Properties predicted by machine learning for possibly hypothetical materials (not calculations)

ML-r²SCAN+rVV10 run on bilayer CuSe (remark: this method failed a lab check) finished: W_sep = 0.374 J m⁻²